Estimates from a network trained on simulations for materials that may not exist:

amorphous (In2O3)0.538(WO3)0.292(SnO2)0.169 by ML-r2SCAN+rVV10 (remark: a learned potential made the glass) => modulus of elasticity in tension 95 GPa
non-crystalline Co0.73Fe0.2Hf0.07 by ML-r2SCAN meta-GGA (remark: a learned potential made the glass; the modulus is about 15% above a fully relaxed glass's) => modulus of elasticity in tension 156 GPa
In0.58Ga0.29Zn0.13O1.43 glass by ML-r2SCAN+rVV10 (remark: a learned potential made the glass) => modulus of elasticity in tension 108 GPa
amorphous Al32.3Si4Ca3.6O60.1 by ML-r2SCAN+rVV10 (remark: a learned potential made the glass) => modulus of elasticity in tension 133 GPa
In0.66Sn0.19Si0.08Zr0.07O1.67 glass by ML-r2SCAN+rVV10 (remark: a learned potential made the glass) => modulus of elasticity in tension 109 GPa
In0.57Te0.21Se0.07S0.15 glass by ML-r2SCAN+rVV10 (remark: a learned potential made the glass) => modulus of elasticity in tension 35 GPa
amorphous B37Hf35Sr17Ta11 oxide by ML-r2SCAN+rVV10 (remark: a learned potential made the glass) => modulus of elasticity in tension 81 GPa
SiBaOxNy glass (Si:Ba = 60:40, O:N = 94:6) by ML-r2SCAN+rVV10 (remark: a learned potential made the glass) => modulus of elasticity in tension 57 GPa
Ge0.55Ti0.29Ga0.1Ta0.06O1.98 glass by ML-r2SCAN+rVV10 (remark: a learned potential made the glass) => modulus of elasticity in tension 64 GPa
amorphous Zr66La19Pt15 oxide by ML-r2SCAN+rVV10 (remark: a learned potential made the glass) => modulus of elasticity in tension 115 GPa
non-crystalline Co0.61Cu0.32Si0.07 by ML-r2SCAN meta-GGA (remark: a learned potential made the glass; the modulus is about 15% above a fully relaxed glass's) => modulus of elasticity in tension 132 GPa
non-crystalline W0.71B0.1P0.19 by ML-r2SCAN meta-GGA (remark: a learned potential made the glass; the modulus is about 15% above a fully relaxed glass's) => modulus of elasticity in tension 231 GPa